Q: What does ML-r²SCAN give for the Co_Ga–Ga_Co double antisite in tetragonal CoGa2Te4 (I-4, no. 82) (charge: 0)?
A: The E_f (close antisite pair) is 0.65 eV.

Task: estimate the ML-r²SCAN result for the In_Ni–Ni_In double antisite in hexagonal CaInNi (P-62m, no. 189) (charge: 0).
Answer: E_f (close antisite pair) 1.00 eV

Q: What does ML-r²SCAN give for the Mg_Al–Al_Mg double antisite in trigonal AlMg2Si2 (P-3m1, no. 164) (charge: 0)?
A: The E_f (close antisite pair) is 0.23 eV.

Q: What does ML-r²SCAN give for the Mn_Sn–Sn_Mn double antisite in rhombohedral Mn4S8Sn (R-3m, no. 166) (charge: 0)?
A: The E_f (close antisite pair) is 0.20 eV.

Q: What does ML-r2SCAN+rVV10 give for the Sr_Mg–Mg_Sr double antisite in orthorhombic AsMgPSr2 (Cmc21, no. 36) (charge: 0)?
A: The E_f (close antisite pair) is 2.05 eV.

Task: estimate the ML-r²SCAN result for the Si_N–N_Si double antisite in orthorhombic N4Si2Th (Pnma, no. 62) (charge: 0).
Answer: E_f (close antisite pair) 8.61 eV

Q: What does ML-r²SCAN give for Ni and Pt on each other's sites in NiPt3 (Pm-3m) (charge: 0)?
A: The E_f (close antisite pair) is 0.34 eV.

Q: What does ML-r²SCAN give for Ca and Cr on each other's sites in Ca3CrO6 (P21/c) (charge: 0)?
A: The E_f (close antisite pair) is 2.84 eV.

Task: estimate the ML-r²SCAN result for Pt and Al on each other's sites in PtAl2 (Cmce) (charge: 0).
Answer: E_f (close antisite pair) 2.69 eV

Task: estimate the ML-r²SCAN result for the Mg_Cd–Cd_Mg double antisite in tetragonal ordered Mg0.25Cd0.75Se (I-42m, no. 121) (charge: 0).
Answer: E_f (close antisite pair) 0.02 eV

Q: What does ML-r²SCAN give for the Ge_Hf–Hf_Ge double antisite in cubic GeHf (Ia-3d, no. 230) (charge: 0)?
A: The E_f (close antisite pair) is 4.55 eV.

Q: What does ML-r²SCAN give for Y and Sn on each other's sites in Y4Sn3Bi8S16O8 (P-1) (charge: 0)?
A: The E_f (close antisite pair) is 1.33 eV.

Q: What does ML-r²SCAN give for the Ag_Sn–Sn_Ag double antisite in hexagonal AgInSn (P63mc, no. 186) (charge: 0)?
A: The E_f (close antisite pair) is 0.48 eV.

Q: What does ML-r²SCAN give for Al and Cu on each other's sites in CuNi2Al (Fm-3m) (charge: 0)?
A: The E_f (close antisite pair) is 0.33 eV.

Q: What does ML-r²SCAN give for Rh and B on each other's sites in YRh2B2 (P21/c) (charge: 0)?
A: The E_f (close antisite pair) is 2.52 eV.

Q: What does ML-r²SCAN give for W and Cr on each other's sites in AlCr4W (Pm) (charge: 0)?
A: The E_f (close antisite pair) is -0.11 eV.

Task: estimate the ML-r²SCAN result for the Pt_Se–Se_Pt double antisite in luberoite (Pt5Se4) (charge: 0).
Answer: E_f (close antisite pair) 2.23 eV

Q: What does ML-r2SCAN+rVV10 give for Ba and O on each other's sites in BaO3 (C2/m) (charge: 0)?
A: The E_f (close antisite pair) is 4.59 eV.

Q: What does ML-r²SCAN give for Zn and Ge on each other's sites in ZnGe2P2 (P1) (charge: 0)?
A: The E_f (close antisite pair) is 0.80 eV.

Task: estimate the ML-r2SCAN+rVV10 result for the Si_Te–Te_Si double antisite in tetragonal Al2SiTe (I-42d, no. 122) (charge: 0).
Answer: E_f (close antisite pair) 0.70 eV

Q: What does ML-r²SCAN give for the Ta_Fe–Fe_Ta double antisite in trigonal C8CoFe3Ta4 (P3, no. 143) (charge: 0)?
A: The E_f (close antisite pair) is 0.61 eV.

Task: estimate the ML-r²SCAN result for the Eu_Ni–Ni_Eu double antisite in orthorhombic EuIn2Ni (Cmcm, no. 63) (charge: 0).
Answer: E_f (close antisite pair) 2.72 eV

Q: What does ML-r²SCAN give for the Co_Mn–Mn_Co double antisite in orthorhombic CoMnSi (Pmm2, no. 25) (charge: 0)?
A: The E_f (close antisite pair) is 0.84 eV.

Q: What does ML-r²SCAN give for the Ra_Mn–Mn_Ra double antisite in tetragonal FMnPRa (P4/nmm, no. 129) (charge: 0)?
A: The E_f (close antisite pair) is 4.99 eV.